{"formula": "N3 Sn2(110) surface", "sg": "P4/mbm, tetragonal", "xc": "ML-RPBE", "adsorption energy of N by RPBE [eV]": 1.13}
{"formula": "Al1 Au1 Ni1(111) surface", "sg": "I4mm, tetragonal", "xc": "ML-DFT-r2SCAN", "adsorption energy of H by r2SCAN [eV]": -0.38}
{"formula": "Ta2Cu2C3", "sg": "C2/m", "case": "(31-1) surface", "xc": "ML-RPBE", "adsorption energy of H by RPBE [eV]": -0.36}
{"formula": "Fe1 Mg3 O4(100) surface", "sg": "I4/mmm, tetragonal", "xc": "an ML model of the study of adsorption in HSE06+D4 (starting from r²SCAN's structures)", "adsorption energy of H2O by HSE06+D4 [eV]": -0.70}
{"formula": "AgHo3Te2", "sg": "Immm", "case": "(100) surface", "xc": "ML-RPBE", "adsorption energy of H by RPBE [eV]": -0.42}
{"formula": "B8 Br3 Pt2 Th6(100) surface", "sg": "P1̄, triclinic", "xc": "an ML model of the study of adsorption in HSE06+D4 (starting from r²SCAN+rVV10's structures)", "adsorption energy of CO by HSE06+D4 [eV]": -1.50}
{"formula": "Cu3 V1(001) surface", "sg": "P4/mmm, tetragonal", "xc": "ML-RPBE", "adsorption energy of CO by RPBE [eV]": -0.76}
{"formula": "Pd2Cu3Al2", "sg": "Cmcm", "case": "(310) surface", "xc": "an ML model of the study of adsorption in HSE06 (starting from r²SCAN+rVV10's structures)", "adsorption energy of H by HSE06 [eV]": -0.42}
{"formula": "Ag2 Cs2 Te4 Zr1(010) surface", "sg": "C222, orthorhombic", "xc": "an ML model of the study of adsorption in HSE06+D4 (starting from r²SCAN's structures)", "adsorption energy of H by HSE06+D4 [eV]": 1.38}
{"formula": "La1 Mg1 Rh1(121) surface", "sg": "Pnma, orthorhombic", "xc": "an ML model of the study of adsorption in HSE06+D4 (starting from r²SCAN's structures)", "adsorption energy of Cl by HSE06+D4 [eV]": -2.69}
{"formula": "LiTaZnNi4O8", "sg": "P4322", "case": "(110) surface", "xc": "ML-DFT-r2SCAN", "adsorption energy of F by r2SCAN [eV]": -0.27}
{"formula": "ZrSi2-type titanium digermanide(021) surface", "xc": "an ML model of the study of adsorption in HSE06+D4 (starting from r²SCAN's structures)", "adsorption energy of S by HSE06+D4 [eV]": -1.62}
{"formula": "ThCaAl2", "sg": "Cmcm", "case": "(112) surface", "xc": "ML-BEEF-vdW, on RPBE's structures", "adsorption energy of O by BEEF-vdW [eV]": -2.81}
{"formula": "C9 Cu2 Mg4 Mo6 Ta6(001) surface", "sg": "C2/m, monoclinic", "xc": "ML-DFT-r2SCAN", "adsorption energy of H by r2SCAN [eV]": -0.37}
{"formula": "ordered Mg₀.₅Zn₀.₅Pt₂(131) surface", "sg": "Cmmm, orthorhombic", "xc": "ML-RPBE", "adsorption energy of C by RPBE [eV]": 2.24}
{"formula": "PdRhAs", "sg": "Pmn21", "case": "(110) surface", "xc": "ML-RPBE", "adsorption energy of N by RPBE [eV]": 1.21}